Values estimated by a neural network for materials that may not exist (not simulated directly)

ML-r2SCAN meta-GGA run on MgNbN₂ (space group #141), V_Mg× defect, under magnesium-rich conditions finished: E_f = 2.16 eV
ML-r2SCAN meta-GGA run on ZrN₅ (space group #11), V_N× defect, under nitrogen-rich conditions finished: E_f = -0.20 eV
ML-r2SCAN meta-GGA run on Zr₂Zn₄Ga₃Al (space group #115), V_Ga× defect, under gallium-rich conditions finished: E_f = 0.92 eV
ML-HSE06+D3 run on MnRh2Se4 (space group Fd-3m), neutral Se vacancy, Se-rich finished: E_f = 3.10 eV
ML-r2SCAN+rVV10 run on Mg₂Sc₂Te₅ (space group #123), V_Mg× defect, under magnesium-rich conditions finished: E_f = 1.76 eV
ML-r2SCAN+rVV10 run on BeCd₃Te₄ (space group #115), V_Te× defect, under tellurium-rich conditions finished: E_f = 2.42 eV
ML-r2SCAN+rVV10 run on LaAgTe₂ (space group #166), V_Te× defect, under tellurium-rich conditions finished: E_f = 2.85 eV
ML-r2SCAN meta-GGA run on BeZn₂Se₃ (space group #43), V_Be× defect, under beryllium-rich conditions finished: E_f = 3.77 eV